Machine-learning estimates, not calculations

Crystal	Space group	System	Functional	Remark	Result
bixbyite In2O3	Ia-3	N on O's site next to Se on O's site	estimated HSE06	shallow levels aren't counted	transition level above valence band (+5/+4) 0.43 eV
hexagonal lanthanum oxide	P-3m1	Mn interstitial adjacent to Be incorporated on the La sublattice	ML-HSE06	shallow levels aren't counted	transition level above valence band (+1/0) 2.88 eV
hafnium oxide	Pca2_1	H interstitial adjacent to W incorporated on the Hf sublattice	ML-estimated HSE06	shallow levels aren't counted	transition level above valence band (-3/-4) 5.27 eV
α-Al2O3	R-3c	B on Al's site next to Ta on Al's site	ML-HSE06	shallow levels aren't counted	transition level above valence band (-2/-3) 7.8 eV
cassiterite (tin dioxide)	-	vanadium interstitial adjacent to Ga incorporated on the Sn sublattice	ML-HSE06	shallow levels aren't counted	transition level above valence band (+2/+1) 2.52 eV
wurtzite GaN	P63mc	Cd on Ga's site next to Na on Ga's site	ML-predicted HSE06	shallow levels aren't counted	transition level above valence band (-1/-2) 1.05 eV
α-quartz silica	-	native O interstitial adjacent to a Cu interstitial	estimated HSE06	shallow levels aren't counted	transition level above valence band (-1/-3) 7.68 eV
ordered Hf0.5Zr0.5O2	Pc	H interstitial adjacent to Ga incorporated on the Hf sublattice, an ordered alloy	ML-HSE06	shallow levels aren't counted	transition level above valence band (+1/0) 0.55 eV
monoclinic zirconia	P2_1/c	Ni interstitial adjacent to F incorporated on the O sublattice	ML-HSE06	shallow levels aren't counted	transition level above valence band (+1/0) 4.73 eV
aluminum nitride	-	Ge incorporated on the Al sublattice adjacent to Fe incorporated on the Al sublattice	surrogate HSE06	shallow levels aren't counted	transition level above valence band (+1/0) 2.77 eV
zinc-blende Si0.5Ge0.5	F-43m	P incorporated on the Ge sublattice adjacent to C incorporated on the Ge sublattice, an ordered alloy	ML-predicted HSE06	shallow levels aren't counted	transition level above valence band (+1/0) 1.01 eV
magnesium oxide	-	Nb incorporated on the Mg sublattice adjacent to As incorporated on the O sublattice	estimated HSE06	shallow levels aren't counted	transition level above valence band (+6/+5) 0.15 eV
α-quartz GeO2	P3121	interstitial Be next to interstitial Be	ML-HSE06	shallow levels aren't counted	transition level above valence band (+2/0) 4.66 eV
Si2N2O	Cmc21	Ga on O's site next to I on O's site	ML-predicted HSE06	shallow levels aren't counted	transition level above valence band (-2/-3) 6.21 eV
beta-silicon nitride	-	N monovacancy adjacent to Sc incorporated on the Si sublattice	surrogate HSE06	shallow levels aren't counted	transition level above valence band (-2/-3) 5.72 eV
cuprite (cuprous oxide)	-	Ti incorporated on the Cu sublattice adjacent to Mg incorporated on the Cu sublattice	surrogate HSE06	shallow levels aren't counted	transition level above valence band (+1/0) 1.3 eV
aluminum arsenide	-	Li interstitial adjacent to a H interstitial	ML-estimated HSE06	shallow levels aren't counted	transition level above valence band (+2/0) 0.51 eV
C-type yttrium oxide	-	Be interstitial adjacent to Zr incorporated on the Y sublattice	estimated HSE06	shallow levels aren't counted	transition level above valence band (+3/+1) 4.03 eV
rutile TiO2	P42/mnm	interstitial Fe next to interstitial O	ML-predicted HSE06	shallow levels aren't counted	transition level above valence band (+4/+3) 0.53 eV
silicon	-	substitutional Pt dopant adjacent to a substitutional Ge dopant	ML-estimated HSE06	shallow levels aren't counted	transition level above valence band (+1/0) 0.34 eV
β-gallium oxide	-	Si incorporated on the Ga sublattice adjacent to La incorporated on the Ga sublattice	ML-HSE06	shallow levels aren't counted	transition level above valence band (+2/+1) 0.33 eV
cubic boron nitride	-	native B interstitial adjacent to Ti incorporated on the B sublattice	estimated HSE06	shallow levels aren't counted	transition level above valence band (+2/+1) 2.36 eV
calcium fluoride	Fm-3m	Y incorporated on the Ca sublattice adjacent to C incorporated on the F sublattice	ML-HSE06	shallow levels aren't counted	transition level above valence band (+1/0) 4.5 eV
C	Fd-3m	Be on C's site next to Li on C's site	estimated HSE06	shallow levels aren't counted	transition level above valence band (+1/0) 0.68 eV